Surrogate-model predictions

{"formula": "RbNdS2(0001) [R-3m]/CuSbS2(001) [Pnma] interface", "xc": "estimated r2SCAN+rVV10", "work per unit area to separate the interface into two free surfaces [J m-2]": 0.32}